Rough figures, taken from calculations and perturbed at random

## 4H-SiC, pair made of a missing silicon atom and oxygen substituting for carbon
approximate HSE06 results
remark: v_Si can rearrange into a lower defect
binding energy Eb (O_{C}^{+} + V_{Si}^{-} -> (O_{C}–V_{Si})^{0}, energy released on pairing): 4.47 eV

## aluminum nitride AlN, pair made of a missing aluminum atom and oxygen substituting for nitrogen
approximate HSE06 results
remark: v_Al can rearrange into a lower defect
binding energy Eb (O_{N}^{+} + V_{Al}^{3-} -> (O_{N}–V_{Al})^{2-}, energy released on pairing): 2.87 eV

## orthorhombic hafnium oxide HfO2 in Pca21, pair made of a missing hafnium atom and titanium substituting for hafnium
approximate HSE06 results
remark: Ti_Hf–v_Hf(+2) can rearrange into a lower defect; the host may rearrange around Ti_Hf–v_Hf(+2); Ti_Hf–v_Hf can rearrange into a lower defect; the host may rearrange around Ti_Hf(+2); v_Hf(0) can rearrange into a lower defect; the host may rearrange around v_Hf(0); v_Hf can rearrange into a lower defect
binding energy Eb (Ti_{Hf}^{2+} + V_{Hf}^{0} -> (Ti_{Hf}–V_{Hf})^{2+}, energy released on pairing): 0.66 eV

## gallium nitride GaN, pair made of the hydrogen interstitial and the hydrogen interstitial
approximate HSE06 results
binding energy Eb (neutral defects, energy released on pairing): 2.35 eV

## α-Al2O3 in R-3c, C on Al's site next to F on O's site
approximate HSE06 results
remark: C_Al–F_O can rearrange into a lower defect
binding energy Eb (C_{Al}^{-} + F_{O}^{+} -> (C_{Al}–F_{O})^{0}, energy released on pairing): 0.78 eV